1. KBa2Ga2F11 (I4/mmm): ML-DFT (r2SCAN) electron effective mass 0.58 mₑ
2. YGe(001)/WS2(0001): ML-r2SCAN+rVV10 with HSE06 band edges (remark: this method failed a lab check) n-type Schottky barrier 0.33 eV
3. SrAl2S4 (strontium thioaluminate) (Fddd, No. 70), strontium-site samarium (SmSr): ML-r2SCAN with HSE06 band edges (remark: further charges may be stable; 4f levels left out) (+/0) charge transition level above the VBM 3.59 eV
4. ZrBrCl3 (C2/m, No. 12): ML-r2SCAN+rVV10 electron effective mass 3.2 mₑ
5. KTaO3(110) on a BaF2(111) substrate: ML-r2SCAN+rVV10 (remark: this method failed a lab check) ideal work of separation (W_sep) 1.07 J m-2
6. melt-quenched amorphous TaCoAlSi (atomic ratio Ta:Co:Al:Si = 54:26:11:9): ML-DFT (r2SCAN) (remark: a learned potential made the glass) density (d) 12.91 g/cm³
7. Ti3Nb6NiAu2 (C2/m, No. 12): ML-DFT (r2SCAN) K0 169 GPa
8. V3B4(001)/Y2SiO5(10-1): ML-r2SCAN+rVV10 with HSE06 band edges (remark: this method failed a lab check) n-type Schottky barrier 1.70 eV